Neural-network predictions for known or invented materials.

## La4Y2Mg4Zn2Ge3O21 (P1)
ML-HSE06 hybrid DFT results
predicted band gap with SOC: 5.18 eV

## CrPRh2BrO10 (P-42m, tetragonal)
ML-r2SCAN meta-GGA results
predicted band gap with SOC: 0.02 eV

## K4RbBa3H5I6 (P63, hexagonal)
ML-HSE06 hybrid DFT results
predicted band gap with SOC: 4.32 eV

## Y2Al3Ni3Pt7 (Cmce, orthorhombic)
ML-r2SCAN meta-GGA results
predicted band gap with SOC: 0.00 eV

## In2Ga3AlAs6 (P21, monoclinic)
ML-HSE06 hybrid DFT results
predicted band gap with SOC: 1.17 eV

## CdFe8Co4Cu3N4 (Amm2, orthorhombic)
ML-r2SCAN meta-GGA results
predicted band gap with SOC: 0.00 eV

## GaNbO3 (P21/m, monoclinic)
ML-r2SCAN meta-GGA results
predicted band gap with SOC: 1.20 eV

## CaPd3Pt2 (C2/m, monoclinic)
ML-r2SCAN meta-GGA results
predicted band gap with SOC: 0.00 eV

## Li2Te2AsPO12 (P-1, triclinic)
ML-HSE06 hybrid DFT results
predicted band gap with SOC: 3.99 eV

## K4AtO5 (I4, tetragonal)
ML-HSE06 hybrid DFT results
predicted band gap with SOC: 1.82 eV

## FeSnNiIr (Pmmm, orthorhombic)
ML-r2SCAN meta-GGA results
predicted band gap with SOC: 0.00 eV

## CaLaSi4 (I-4m2, tetragonal)
ML-r2SCAN meta-GGA results
predicted band gap with SOC: 0.00 eV

## AgTlF4 (P3, trigonal)
ML-HSE06 hybrid DFT results
predicted band gap with SOC: 1.38 eV

## Sr3Ag2Pd2Au2 (C2/m, monoclinic)
ML-r2SCAN meta-GGA results
predicted band gap with SOC: 0.00 eV

## PS3F (Pc)
ML-HSE06 hybrid DFT results
predicted band gap with SOC: 3.26 eV

## MgCoSn3 (I4mm, tetragonal)
ML-r2SCAN meta-GGA results
predicted band gap with SOC: 0.00 eV